Mn₂PbSi₄O₁₂ in P1̄, #2; ML-r²SCAN+U+rVV10; mass density: 4.43 g/cm3
Cd₅Al₄S₁₁ in C2, #5; ML-r²SCAN+rVV10 shifted to the HSE06 gap; optical constant n at 589 nm: 2.30
PbSi₃O₈ in P3₂21, #154; ML-DFT-r2SCAN; largest longitudinal piezoelectric voltage constant: 92 mV m/N
Sr₂TiO₃(TeO₃) in R3, #146; ML-DFT-r2SCAN; modulus of elasticity in tension: 60 GPa
BaMgIn₆Sn₄ in Imm2, #44; ML-DFT-r2SCAN; unscreened free-carrier plasma energy ħω_p: 4.58 eV
Pu₂MnGeSb₂As₂O₁₂ in Cc, #9; ML-PBEsol+U; optical reflectivity at photon energies below Eg: 0.146
Sr₂Zn₅Ga₄ in Fmmm, #69; ML-DFT-r2SCAN; imaginary part of the interband dielectric function at 0.75 eV: 56
LuClF in P4/nmm, #129; ML-DFT-r2SCAN; highest polar longitudinal optical phonon frequency: 405 cm-1